ML estimates for materials that may not exist.

When amorphous Sb59Al41 oxide is calculated with ML-DFT-HSE06 (remark: a learned potential made the glass), the estimated band gap including tail states is 3.80 eV.

We ran ML-DFT-HSE06 on a-Si0.53Ta0.39Y0.08O1.967N0.126 (remark: a learned potential made the glass) and found that its estimated band gap including tail states is 4.41 eV.

When a-Ge18P28As54 is calculated with ML-r²SCAN+D3 (remark: a learned potential made the glass), the estimated band gap excluding tail states is 1.41 eV.

We ran ML-DFT-r2SCAN on amorphous 48.7SrO–47.7SiO2–3.6Al2O3 (mol%) (remark: a learned potential made the glass) and found that its estimated band gap including tail states is 4.24 eV.

When amorphous Si47Al34Mg19 oxide is calculated with ML-DFT-HSE06 (remark: a learned potential made the glass), the estimated band gap including tail states is 5.49 eV.

We ran ML-r²SCAN+D3 on a-Ga34S66 (remark: a learned potential made the glass) and found that its estimated band gap excluding tail states is 2.18 eV.

We ran ML-r²SCAN+D3 on a-Ge37Si23Se40 (remark: a learned potential made the glass) and found that its estimated band gap excluding tail states is 1.43 eV.

We ran ML-DFT-HSE06 on a-As16Si19Se39Te26 (remark: a learned potential made the glass) and found that its estimated band gap excluding tail states is 2.06 eV.

We ran ML-DFT-r2SCAN on amorphous 64.1SiO2–27.2MgO–4.9Al2O3–3.8La2O3 (mol%) (remark: a learned potential made the glass) and found that its estimated band gap including tail states is 4.34 eV.

We ran ML-r²SCAN+D3 on a-S19Te81 (remark: a learned potential made the glass) and found that its estimated band gap excluding tail states is 0.88 eV.

We ran ML-DFT-r2SCAN on amorphous S63Y21Al16 oxynitride with 6% N (remark: a learned potential made the glass) and found that its estimated band gap including tail states is 4.05 eV.

We ran ML-DFT-HSE06 on a-Ge37As17Te46 (remark: a learned potential made the glass) and found that its estimated band gap excluding tail states is 1.28 eV.

We ran ML-DFT-r2SCAN on a-Si0.58Sc0.42O1.439N0.234 (remark: a learned potential made the glass) and found that its estimated band gap including tail states is 3.51 eV.

When amorphous 79.5GeO2–18.1Al2O3–2.4La2O3 (mol%) is calculated with ML-DFT-r2SCAN (remark: a learned potential made the glass), the estimated band gap including tail states is 3.63 eV.

We ran ML-DFT-HSE06 on a-Ge0.58Al0.23Y0.19O0.914N0.584 (remark: a learned potential made the glass) and found that its estimated band gap including tail states is 3.77 eV.

We ran ML-r²SCAN+D3 on a-Ge37Sb13Si15Se35 (remark: a learned potential made the glass) and found that its estimated band gap excluding tail states is 1.28 eV.